Learned estimates of DFT results for real and hypothetical materials (not calculations)

| Crystal | Symmetry | Method | Result |
|---|---|---|---|
| Cs5F6Tl | No. 12 | ML-DFT (r2SCAN) | effective mass of holes 5.9 m₀ |
| Cu2MgSiTe4 | No. 121 | ML-DFT (r2SCAN) | predicted bandgap 1.03 eV |